Output of a DFT surrogate for known or invented materials.

C10H24F3MnN in P-1 | ML-r2SCAN+rVV10 | formation energy with SOC -0.48 eV/atom
Gd8Ir3Pt2 in Pm-3m | ML-r2SCAN meta-GGA | 400–700 nm absorption cross section per volume of a sphere in water in the small-particle limit 17.5 μm²/μm³
TlPbAsSe4 in Pna2_1 | ML-r2SCAN+rVV10 shifted to the HSE06 gap | index of refraction along c at a wavelength of 589 nm 3.85
Sc5Si3/diamond (001) Schottky junction | ML-r2SCAN with HSE06 band edges (remark: this method failed a lab check) | φBp 1.35 eV
Ti4VN5 in I4/m | ML-r2SCAN meta-GGA | largest atomic magnetic moment 1.36 Bohr magnetons
Sc3Ru3Ge2B in P-62m | ML-r2SCAN meta-GGA | bulk modulus 171 GPa
Sr3Te2S in I4/mmm | ML-r2SCAN + SOC | linear spin-splitting coefficient of the conduction band 0.0000 eV Å
lutetium phosphate (LuPO4) in I4_1/amd | ML-r2SCAN meta-GGA | mean energy of the longitudinal polar phonons 68.1 meV
Na2CdGeS4 in I-4 | ML-r2SCAN+rVV10 shifted to the HSE06 gap | constringence 16.3
MnNi4Co in C2/m | ML-r2SCAN meta-GGA | elastic modulus c66 128.8 GPa
Pd6CuGa2 in P4_2/mnm | ML-r2SCAN meta-GGA | resistivity–mean free path product along the worst axis 15.9 ×10⁻¹⁶ Ω m²
Sn2SSe in R3m | ML-r2SCAN+rVV10 | ρ0λ product 401 ×10⁻¹⁶ Ω m²
ZrZn10Cu2Ir3 in P-3m1 | ML-r2SCAN meta-GGA | VLT (10 nm film) 26.3 %
pyrochlore La2Zr2O7 (110) covered by L10 MnPt (101) | ML-r2SCAN+rVV10 | interface dipole potential 1.84 eV
SrMg4Ag in Pmma | ML-r2SCAN meta-GGA | ε″ (interband, 1.25 eV) 26.4
La2Ge5CN6O6 in I4_1md | ML-HSE06 hybrid DFT | optical refractive index 1.94